These calculated values have been blurred a little, so none is exact

When titanium on the hafnium site next to a vacancy on the oxygen site in polar orthorhombic HfO2 (Pca21) is calculated with approximate HSE06, the reaction energy gain for Ti_Hf(-1) + v_O(+2) → Ti_Hf–v_O(+1) is 0.87 eV.

When Ge on Ga's site next to In on Ga's site in wurtzite GaN (P63mc) is calculated with approximate HSE06, the fixed-charge binding energy for Ge_Ga(+1) + In_Ga(0) → Ge_Ga–In_Ga(+1) is 0.09 eV.

When In on the Ga site beside As substituting for Ga in zinc-blende GaAs is calculated with approximate HSE06, the binding energy in the neutral charge state is -0.1 eV.

We ran approximate HSE06 on the N-on-O substitution with the Sr-on-Hf substitution as its nearest neighbour in HfZrO4 (Pc) (an ordered alloy) (remark: the host may rearrange around N_O–Sr_Hf(+6); N_O–Sr_Hf(+6) may not be converged; the host may rearrange around N_O(+5); N_O(+5) may not be converged; the host may rearrange around Sr_Hf(+1)) and found that its binding energy (positive if they attract) (N_O(+5) + Sr_Hf(+1) → N_O–Sr_Hf(+6)) is 1 eV.

When a complex of a H atom at an interstitial site and a H interstitial in hafnon, HfSiO4 is calculated with approximate HSE06, the charge-neutral pair binding energy is 4.17 eV.

When the nearest-neighbour configuration of the Be-on-Ga substitution and substitutional Be on the Ga site in CuAu-type InGaAs2 (an ordered alloy) is calculated with approximate HSE06 (remark: Be_Ga–Be_Ga(-2) can rearrange into a lower defect), the binding energy (positive if they attract) (Fermi level at the valence band's top) is -0.3 eV.

When the first-neighbour pair formed by Zn substituting for Si and one In atom in place of a host Si atom in silicon is calculated with approximate HSE06, the binding energy (positive if they attract) (between neutral defects) is 2.16 eV.

When a complex of a N_O substitution and substitutional N on the O sublattice in litharge-type SnO is calculated with approximate HSE06, the reaction energy gain for N_O(-1) + N_O(-1) → N_O–N_O(-2) is 0.1 eV.

We ran approximate HSE06 on the Cl_C-V_Si complex in 4H-SiC (remark: v_Si can rearrange into a lower defect) and found that its binding energy (attraction positive) for Cl_C(+2) + v_Si(-1) → Cl_C–v_Si(+1) is 5.83 eV.

We ran approximate HSE06 on the In_Ge-P_Ge complex in germanium and found that its binding energy (Fermi level at the valence band's top) is 0.73 eV.

We ran approximate HSE06 on the V_Ge-V_Ge pair in SiGe, ordered as zinc blende (the real alloy is random) (remark: v_Ge–v_Ge(0) can rearrange into a lower defect; v_Ge(0) can rearrange into a lower defect) and found that its binding energy when E_F lies at the valence band's top is 1.7 eV.

When the F_O-V_Si complex in zircon (ZrSiO4) is calculated with approximate HSE06 (remark: F_O–v_Si can rearrange into a lower defect; the host may rearrange around v_Si(-1); v_Si can rearrange into a lower defect), the binding energy associated with F_O(+1) + v_Si(-1) → F_O–v_Si(0) is 2.2 eV.

When Mg on Al's site next to a vacancy of Al in α-Al2O3 (R-3c) is calculated with approximate HSE06 (remark: Mg_Al–v_Al(+2) can rearrange into a lower defect; the host may rearrange around Mg_Al–v_Al(+2); Mg_Al–v_Al can rearrange into a lower defect; v_Al(+2) can rearrange into a lower defect; the host may rearrange around v_Al(+2); v_Al can rearrange into a lower defect), the stabilization energy of the pair in Mg_Al(0) + v_Al(+2) → Mg_Al–v_Al(+2) is 0.8 eV.

When a Si_Ga substitution next to an In vacancy in InGaZnO4 (P2/m) (an ordered alloy) is calculated with approximate HSE06 (remark: Si_Ga–v_In can rearrange into a lower defect), the complex binding energy, Si_Ga(+1) + v_In(-3) → Si_Ga–v_In(-2) is 0.75 eV.

When gallium replacing a silicon atom next to interstitial sodium in α-quartz SiO2 is calculated with approximate HSE06 (remark: the host may rearrange around Ga_Si–Na_i(-2); Ga_Si–Na_i(-2) may not be converged; some electrons of Ga_Si–Na_i(-2) may be the host's own; the host may rearrange around Na_i(-1)), the binding energy for Ga_Si(-1) + Na_i(-1) → Ga_Si–Na_i(-2) is 0.51 eV.

We ran approximate HSE06 on a single Al vacancy with substitutional Y on the Al site as its nearest neighbour in wurtzite AlN (remark: Y_Al–v_Al(+1) can rearrange into a lower defect; Y_Al–v_Al can rearrange into a lower defect; the host may rearrange around Y_Al–v_Al(+1); v_Al can rearrange into a lower defect) and found that its fixed-charge binding energy (q = +1) is -0.09 eV.

When Al on Y's site next to Hf on Y's site in bixbyite Y2O3 is calculated with approximate HSE06, the binding energy (positive if they attract) (Fermi level at the host's own trapped hole's level) is -0.73 eV.

When Cl substituting for S next to P in place of one S atom in 2H-MoS2 (P63/mmc) is calculated with approximate HSE06, the binding energy of the complex formed via Cl_S(+1) + P_S(-1) → Cl_S–P_S(0) is 0.61 eV.

We ran approximate HSE06 on the Si-on-C substitution as a nearest neighbour of the Si_C substitutional defect in diamond and found that its E_B (neutral) is -2.58 eV.

We ran approximate HSE06 on a nearest-neighbor pair of a Zr atom occupying a La site and a Sr atom occupying a La site in hexagonal La2O3 (remark: a level of Zr_La(0) may be missing) and found that its binding energy with pair and constituents neutral is 4.39 eV.

When the Hf_Ga-Zn_Ga complex in β-Ga2O3 is calculated with approximate HSE06, the charge-neutral pair binding energy is 3.46 eV.

We ran approximate HSE06 on a nearest-neighbor pair of a vacant phosphorus site and a nitrogen atom occupying a phosphorus site in 3C-GaP (remark: N_P–v_P can rearrange into a lower defect; v_P can rearrange into a lower defect) and found that its binding energy (positive if they attract) (N_P(0) + v_P(+1) → N_P–v_P(+1)) is 0.09 eV.

We ran approximate HSE06 on substitutional In on the Zn sublattice next to a vacancy on the Se site in zinc-blende ZnSe and found that its pair binding energy (In_Zn(+1) + v_Se(+2) → In_Zn–v_Se(+3)) is -1.24 eV.